Values estimated by a neural network for materials that may not exist (not simulated directly):

1. Sr₂Pd₄GaGe₃ in P-4m2, tetragonal: ML-DFT (r2SCAN) stiffness matrix element C12 50 GPa
2. Ba2Mg2As2O in C2/m: ML-DFT (r2SCAN) stiffness matrix element C12 28 GPa
3. Mn5Te4 in I4/m: ML-DFT (r2SCAN) stiffness matrix element C12 23 GPa
4. C28H26Re2N6S4 in P-1: ML-r2SCAN+rVV10 stiffness matrix element C12 7 GPa
5. Ta₂Sn₃Fe₃ in Pmmm, orthorhombic: ML-DFT (r2SCAN) stiffness matrix element C12 89 GPa
6. YNiPt2Al in I-4m2: ML-DFT (r2SCAN) stiffness matrix element C12 129 GPa
7. Tl3Hg2I9 in P63/mmc: ML-r2SCAN+U+rVV10 stiffness matrix element C12 11 GPa
8. N10H12Cl2PbO6 in C2/c: ML-r2SCAN+rVV10 stiffness matrix element C12 21 GPa
9. MnCoAl2 in P4/mmm: ML-DFT (r2SCAN) stiffness matrix element C12 54 GPa
10. RhGeS₃ in P2₁/m, monoclinic: ML-r2SCAN+rVV10 stiffness matrix element C12 41 GPa
11. Au2ZnSn2 in P21/m: ML-DFT (r2SCAN) stiffness matrix element C12 66 GPa
12. IrAu₆Ge in I4/mmm, tetragonal: ML-DFT (r2SCAN) stiffness matrix element C12 147 GPa
13. Ba₅Se₇ in P-1, triclinic: ML-r2SCAN+rVV10 stiffness matrix element C12 25 GPa
14. Li₆Ta₃Ag₂PbSe₁₅ in R-3m, rhombohedral: ML-r2SCAN+rVV10 stiffness matrix element C12 28 GPa
15. CsCuF₃ in I4/mcm, tetragonal: ML-DFT (r2SCAN) stiffness matrix element C12 30 GPa
16. RaLaAgTe₃ in Cmcm, orthorhombic: ML-r2SCAN+rVV10 stiffness matrix element C12 26 GPa
17. β-ThSiO₄: ML-DFT (r2SCAN) stiffness matrix element C12 109 GPa
18. NbNiIr in Imma, orthorhombic: ML-DFT (r2SCAN) stiffness matrix element C12 187 GPa
19. NiInTlF₆ in C2/c, monoclinic: ML-r2SCAN+U stiffness matrix element C12 41 GPa
20. Sc₅Ti₁₈Ru₁₆W₃ in Imma, orthorhombic: ML-DFT (r2SCAN) stiffness matrix element C12 118 GPa
21. TaCo₂Rh in P4/mmm, tetragonal: ML-DFT (r2SCAN) stiffness matrix element C12 190 GPa
22. ZrNb3Mn8 in R3m: ML-DFT (r2SCAN) stiffness matrix element C12 28 GPa
23. Y₃Co₂PdGa₃ in P-62m, hexagonal: ML-DFT (r2SCAN) stiffness matrix element C12 64 GPa
24. Ra₇CaIr₂O₁₂ in R32, rhombohedral: ML-DFT (r2SCAN) stiffness matrix element C12 67 GPa